Learned estimates of DFT results

Rh3In2Si in P4/mmm by ML-r²SCAN => shear modulus 60 GPa
LaAgRh in No. 62 by ML-r²SCAN => shear modulus 21.2 GPa
CaZnOSe in Pca21 by ML-r2SCAN+rVV10 => shear modulus 29.8 GPa
TaNb3Al6Ga2O12 in No. 47 by ML-r²SCAN => shear modulus 113 GPa
BaSnTeO6 in No. 163 by ML-r²SCAN => shear modulus 41.0 GPa
Ti5AgSb3 in No. 193 by ML-r²SCAN => shear modulus 65 GPa
KRu8Si6In2 in P4/mmm by ML-r²SCAN => shear modulus 56 GPa
Ca3RhGa2 in No. 62 by ML-r²SCAN => shear modulus 19.2 GPa
Hf3Ir2BiSb4 in I-42d by ML-r²SCAN => shear modulus 47.1 GPa
Ta3W2B12 in No. 166 by ML-r²SCAN => shear modulus 237 GPa
Pb7SrTh8Cl48 in No. 147 by ML-r2SCAN+rVV10 => shear modulus 9.3 GPa
GeOTe in No. 14 by ML-r2SCAN+rVV10 => shear modulus 11.7 GPa
Cr5Rh6Zn in No. 71 by ML-r²SCAN => shear modulus 97 GPa
Mn56BeZn14Ga7Cu in No. 148 by ML-r²SCAN => shear modulus 51 GPa
Zn9TeRh8W4 in Pmc21 by ML-r²SCAN => shear modulus 72 GPa
BaBi2Cl8 in No. 5 by ML-r2SCAN+rVV10 => shear modulus 7.7 GPa